1L SnSe supported on HfSiS was studied in ML-r2SCAN+rVV10, where its unrelaxed work of adhesion equals 0.4 J/m2.